Q: What does ML-r²SCAN give for C₁₀H₁₀O₁₂Zn₂ (space group P2₁/c, No. 14)?
A: The clamped-ion dielectric permittivity ε(∞) is 2.8.

Task: estimate the ML-r2SCAN+rVV10 with HSE06 band edges result for a 3C-Ag(110)/orthorhombic NdRhO₃(100) stack (remark: this method failed a lab check; 4f levels left out).
Answer: n-type Schottky barrier 1.1 eV

Q: What does ML-r2SCAN+rVV10 with HSE06 band edges give for the CoSi₂(110)/single-layer MoSe₂ contact (remark: this method failed a lab check)?
A: The n-type Schottky barrier is 0.7 eV.

Task: estimate the ML-r²SCAN result for the (201) surface of cesium titanium telluride Cs₆TiTe₁₄ (space group Pnma, No. 62).
Answer: ΔE_H₂O* (r2SCAN) -0.5 eV

Task: estimate the ML model of a learned potential result for aluminum tantalum silicon oxide glass (Ta/(Al+Ta+Si) = 0.3, Si/(Al+Ta+Si) = 0.29).
Answer: specific mass 4.1 g/cm³

Task: estimate the ML-r²SCAN result for the Mn–As exchange defect in zirconium manganese arsenide ZrMnAs₂ (space group Pbam, No. 55) (charge: 0).
Answer: total energy change on exchanging the positions of two nearby atoms 3.2 eV

Task: estimate the ML-r2SCAN+U+rVV10 result for the silver hafnium titanium oxide Ag₂HfTiO₅ (space group P4̄2m, No. 111).
Answer: formation energy -2.4 eV atom⁻¹

Q: What does ML-r2SCAN+rVV10 with HSE06 band edges give for the BaO-terminated BaTiO₃(001)–Cr(110) interface?
A: The n-type Schottky barrier is 0.4 eV.

Q: What does ML-r²SCAN give for Mo3Os on O-terminated diamond(001)?
A: The energy per unit interface area is -1.5 J/m².

Q: What does ML-HSE give for VS₅F (space group P1, No. 1)?
A: The predicted Eg is 1.7 eV.

Q: What does ML-r2SCAN+rVV10 give for a neutral Bi vacancy in Ba7BiSe5 (space group Cmcm) (Bi-rich)?
A: The ΔEf is 3.2 eV.

Task: estimate the ML-r²SCAN result for a neutral Se vacancy (VSe) in SnCdIrAgSe₄ (space group I4̄, No. 82) (under selenium-rich conditions).
Answer: ΔEf 2.0 eV

Q: What does ML-r²SCAN give for the bismuth lanthanum oxide BiLaO₃ (space group P2₁/c, No. 14)?
A: The ε∞ (r2SCAN) is 4.8.

Task: estimate the ML-r2SCAN+rVV10 result for ITO glass (Sn:In = 50:50) (remark: a learned potential made the glass).
Answer: per-atom formation energy -1.8 eV atom⁻¹

Q: What does ML-RPBE give for the (001) surface of Y2Ta6Si3Ge6As (space group C2)?
A: The E_ads of CO (RPBE) is -1.6 eV.

Task: estimate the ML-r2SCAN+U and HSE06 result for Ni₃Hg₂TeO₈ (space group C2/m, No. 12).
Answer: clamped-ion dielectric permittivity ε(∞) 4.6